Surrogate-model predictions

| compound | symmetry | system | method | result |
|---|---|---|---|---|
| MgO | Fm-3m | F_O substitutional defect adjacent to Se at a site normally held by O | ML-predicted HSE06 | association energy for F_O(+1) + Se_O(+2) → F_O–Se_O(+3) -0.51 eV |
| alpha-Al2O3 | R-3c | interstitial Cl next to interstitial K | surrogate HSE06 | binding energy (attraction positive) for Cl_i(+2) + K_i(+1) → Cl_i–K_i(+3) -0.36 eV |
| HfO2 | Pca21 | substitutional zirconium on the hafnium sublattice beside a copper atom occupying a hafnium site | surrogate HSE06 | pair binding energy (Cu_Hf(-1) + Zr_Hf(0) → Cu_Hf–Zr_Hf(-1)) 0.15 eV |
| wurtzite AlN | - | 1NN complex of one As atom in place of a host N atom with the Zn-on-Al substitution | estimated HSE06 | binding energy for As_N(+2) + Zn_Al(0) → As_N–Zn_Al(+2) 2.26 eV |